Surrogate-model predictions

At the ML-estimated r²SCAN+rVV10 level, tetragonal V₃B₂(201) on top of cubic Ag₃PO₄(110) (remark: this method failed a lab check: work of separation) shows a work of separation of 2.93 J/m².

According to ML-estimated r²SCAN+rVV10, cubic SrS(100) on top of cubic PbTiO₃(110) has a work of separation of 0.85 J/m².

According to ML-estimated r²SCAN+rVV10, La(111) on LaOBr(001) (matlockite structure) (remark: this method failed a lab check: a work of adhesion's change between two substrates) has a work of separation of 0.59 J/m².

According to ML-estimated r²SCAN+rVV10, Fm-3m LaTe(100) on R-3m NaLuS2(0001) (remark: this method failed a lab check: work of separation) has a work of separation of 0.3 J/m².

At the ML-estimated r²SCAN+rVV10 level, α-Ta(100) on top of monoclinic TiO(20-1) shows a work of separation of 2.86 J/m².

At the ML-estimated r²SCAN+rVV10 level, perovskite CaSnO₃(010) on top of orthorhombic BaMgF₄(010) shows a work of separation of 0.78 J/m².

According to ML-estimated r²SCAN+rVV10, monoclinic NbTe₂(20-1) on top of cubic SrF₂(110) (remark: this method failed a lab check: work of separation) has a work of separation of 0.27 J/m².

According to ML-estimated r²SCAN+rVV10, monoclinic Sr₂Ru₃O₁₀(100) on top of rhombohedral Bi₃Se₄(0001) has a work of separation of 0.29 J/m².

According to ML-estimated r²SCAN+rVV10, ferroelectric orthorhombic ZrO₂(110) on top of rhombohedral InF₃(10-14) has a work of separation of 2.86 J/m².

At the ML-estimated r²SCAN+rVV10 level, cubic Laves phase HfMo₂(110) on top of cubic ZrRu(110) shows a work of separation of 4.21 J/m².

According to ML-estimated r²SCAN+rVV10, Fm-3m CdF2(110) on Cmcm La3TaO7(001) has a work of separation of 1.97 J/m².

At the ML-estimated r²SCAN+rVV10 level, Pm-3m K3OI(100) on R-3m Sb2Te3(0001) shows a work of separation of 0.65 J/m².

At the ML-estimated r²SCAN+rVV10 level, I4/mmm In(101) on Pnnm RuAs2(010) (remark: this method failed a lab check: work of separation) shows a work of separation of 1.36 J/m².

At the ML-estimated r²SCAN+rVV10 level, cubic MgAu(100) on top of hexagonal Ru(10-10) shows a work of separation of 3.25 J/m².

According to ML-estimated r²SCAN+rVV10, trigonal IrGe₄(0001) on top of cubic SrPd₂(111) has a work of separation of 2.5 J/m².

According to ML-estimated r²SCAN+rVV10, rhombohedral LaAlO₃(11-20) on top of orthorhombic Ba₂ZnBi₂(011) has a work of separation of 1.07 J/m².